# Learned estimates of DFT results for known or invented materials (not simulated directly)

formula  space group  theory  arithmetic mean of the phonon frequencies [cm^-1]
K3SrGeTe6Au  Cmm2, No. 35  ML-r²SCAN+rVV10  98
ZnBa2SbAs  P21/m, No. 11  ML-r²SCAN+rVV10  104
Ca3AsSb  Pnma, No. 62  ML-DFT-r2SCAN  140
Be4Mg3Te7  P21, No. 4  ML-DFT-r2SCAN  219